Estimates for ideal, clean interfaces

crystal  method  remark  ideal work of separation (W_sep) [J/m²]
hcp Lu(0001) on top of cubic LaCd(111)  surrogate r²SCAN+rVV10  -  2.05
D022 NbGa3(101) on top of tetragonal BaSrTi2O6(110) [perovskite (100)]  surrogate r²SCAN+rVV10  this method failed a lab check: work of separation  1.38
cubic BaO(100) on top of rhombohedral La2GeI2(0001)  surrogate r²SCAN+rVV10  -  0.32
tetragonal CuMnAs(001) on top of rhombohedral Y2C(10-14)  surrogate r²SCAN+rVV10  -  2.62
tetragonal MnPd(110) on top of tetragonal Ba2ZrO4(001)  surrogate r²SCAN+rVV10  this method failed a lab check: work of separation  1.03
CrB-type NiB(110) on top of cuprite Cu2O(110)  surrogate r²SCAN+rVV10  this method failed a lab check: work of separation  2.29
1T-PtTe2(0001) on top of trigonal Zr5Te6(11-20)  surrogate r²SCAN+rVV10  -  0.89
P213 PtAl(111) on P63/mmc WSe2(0001)  surrogate r²SCAN+rVV10  this method failed a lab check: work of separation  0.91
Pm-3m VTc(100) on Fm-3m YSb(100)  surrogate r²SCAN+rVV10  -  3.66
CdSb-type ZnAs(001) on top of ferroelectric orthorhombic ZrO2(100)  surrogate r²SCAN+rVV10  -  0.78
orthorhombic VB(001) on top of TiSi2(001) (Cmcm)  surrogate r²SCAN+rVV10  -  4.16
R-3m PtTe(0001) on Fddd TiGe2(010)  surrogate r²SCAN+rVV10  -  0.84